Surrogate-model predictions

We ran surrogate r2SCAN on interstitial vanadium diffusion in rhombohedral lanthanum aluminate (q = +5) and found that its migration barrier is 2.54 eV.
When Mg on Ga's site next to W on Ga's site in β-Ga2O3 is calculated with estimated HSE06, the charge-conserving binding energy for Mg_Ga(-1) + W_Ga(+2) → Mg_Ga–W_Ga(+1) is 0.87 eV.
We ran estimated HSE06 on an O atom at an interstitial site beside Au in place of one Si atom in zinc-blende SiGe (an ordered alloy) and found that its binding energy (positive if they attract) (Fermi level at the valence band's top) is 0.32 eV.
We ran ML-predicted HSE06 on substitutional Ge on the Si sublattice paired with a C vacancy in 3C-SiC and found that its complex binding energy with E_F at the conduction band's bottom is 0.45 eV.
We ran surrogate HSE06 on Cd substituting for La paired with interstitial Fe in hexagonal La2O3 (remark: shallow levels aren't counted) and found that its transition level above valence band (+3/+2) is 1.13 eV.
When a complex of the C-on-O substitution and Zn on the Y sublattice at nearest-neighbour separation in cubic Y2O3 (space group Ia-3) is calculated with ML-estimated HSE06, the complex binding energy for total charge +1 is 2.64 eV.
When the 1NN complex of W substituting for Ti with one Cu atom in place of a host Ti atom in anatase TiO2 is calculated with ML-predicted HSE06 (remark: shallow levels aren't counted), the +2/+1 ionization level above the VBM is 0.81 eV.
When a nearest-neighbor pair of a Zr_Al substitution and oxygen on the nitrogen site in wurtzite AlN is calculated with ML-predicted HSE06 (remark: shallow levels aren't counted), the ε(+1/0) measured down from the conduction band edge is 1.34 eV.